Machine-learning estimates, not calculations

{"formula": "Co(0001) on Ga2O3(0001) (corundum structure)", "xc": "surrogate r2SCAN+rVV10", "remark": "this method failed a lab check: a work of adhesion's change between two substrates", "work of separation W_sep [J m-2]": 1.31}
{"formula": "TiO2(100) [P42/mnm] covered by Pd2Ge(11-21)", "xc": "surrogate r2SCAN+rVV10", "remark": "this method failed a lab check: work of separation", "work of separation W_sep [J m-2]": 0.74}